Estimated by a model fitted to DFT

[ML-HSE06] ordered Hf0.5Zr0.5O2 (space group Pc, No. 7), La_Hf–Se_O center, an ordered alloy: binding energy E_b for La_Hf[1-] + Se_O[6+] → (La_Hf-Se_O)[5+] (positive means attraction) = 1.41 eV
[ML-estimated HSE06] gallium nitride (GaN), Cl_i–Cr_i center: binding energy E_b for E_F at the VBM (positive means attraction) = -0.91 eV
[ML-HSE06] cubic scandia, Sr_Sc–Fe_i center (remark: shallow levels aren't counted): charge-state transition level (3+/2+) referenced to the VBM = 0.09 eV
[ML-predicted HSE06] silicon (Si), I_Si–H_i center (remark: shallow levels aren't counted): charge-state transition level (1+/0) under the CBM = 0.1 eV
[ML-estimated HSE06] zincblende Si0.5Ge0.5, B_Si–Se_Si center, an ordered alloy: binding energy E_b for B_Si[1-] + Se_Si[2+] → (B_Si-Se_Si)[1+] (positive means attraction) = 0.54 eV
[ML-estimated HSE06] wurtzite beryllium oxide, Cl_i–Cr_i center (remark: shallow levels aren't counted): charge-state transition level (2+/1+) referenced to the VBM = 3.69 eV
[surrogate HSE06] monoclinic zirconium dioxide, Ta_Zr–Ni_i center: binding energy E_b for E_F at midgap (positive means attraction) = -0.12 eV
[ML-estimated HSE06] hexagonal La2O3 (space group P-3m1), Sn on La's site next to interstitial O (remark: shallow levels aren't counted): charge-state transition level (1-/3-) referenced to the VBM = 3.83 eV